Approximate values: calculated results with some random noise added.

Going by approximate r2SCAN+rVV10 with HSE06 band edges, the CBO (Y3GaO6 relative to TaVO5) for an orthorhombic Y3GaO6(110)/orthorhombic TaVO5(100) heterostructure should be about 3.32 eV.
For reference, the approximate HSE06 highest TS energy among impurity hops for the C–vacancy pair moving on the O sublattice in In2O3 (indium oxide) (#206, bixbyite, neutral) (remark: r2SCAN's barrier changed by -0.36 eV from the smaller supercell to the larger, so it may not be converged in the cell's size) is about 1.67 eV.
Density functional theory with approximate r2SCAN with HSE06 band edges puts the Schottky barrier to the valence band for Os3Ta on hafnium oxide (remark: a learned potential made the glass; doubtful) at 4.13 eV.
Our approximate r2SCAN (Ansatz, on VASP's structure) estimate of the ΔΦ_Bn for wide sample 6 of the C-doped a-Ti0.50(Si,Ge)0.50/Si0.5Ge0.5 contact stack (dopant on Ge site 24 of the film, coordination shell of 7 Ti) is -0.08 eV.
At the approximate HSE06 level, the association energy (positive = bound) for neutral pair from neutral constituents for N on O's site next to interstitial Li in α-quartz SiO2 (P3221) is about 5.83 eV.
The entry for In0.5Al0.5P on (001) In0.5Ga0.5P with Bi substitution for P at the interface (1.55×10¹⁴ per cm²) records the approximate r2SCAN impurity segregation energy (interface minus bulk In0.5Ga0.5P) as -0.04 eV.
The upper bound on the 3D migration barrier for Ca migration by the interstitial mechanism in GeO2 (P3121, α-quartz, charge +2), according to approximate r2SCAN, is about 1.84 eV.
The approximate dielectric-dependent hybrid + SOC CBO (SrZrO3 relative to SrSnO3) for the strontium stannate–strontium zirconate heterointerface (substrate: LaScO3(001)) (remark: this method failed a lab check: barrier for electrons) is about 1.75 eV.
Using approximate HSE06, we find that the (+1/−1) level relative to the valence band maximum for the Ga–Ge complex (Ga(Al)–Ge(Al)) in alpha-Al2O3 is about 5.4 eV.
Going by approximate r2SCAN, the E(d = 4.74 Å) − E(nearest pair) for q = -1 (lowest found) for the F–Mg complex (F(O)–Mg(Hf)) in ordered Hf0.5Zr0.5O2 (#7, an ordered alloy) should be 0.51 eV.
The approximate HSE06 prediction for the association energy (positive = bound) for (C(N)-C(N))[+2] formed from C(N)[+1] + C(N)[+1] of C on N's site next to C on N's site in wurtzite AlN (P63mc) is about 2.1 eV.
Approximate HSE06 puts the impurity energy difference (In0.5Al0.5As bulk minus In0.5Ga0.5As bulk) for O in place of As at the interface of In0.5Al0.5As on In0.5Ga0.5As(001) (1.44×10¹⁴ per cm²) at about -0.99 eV.
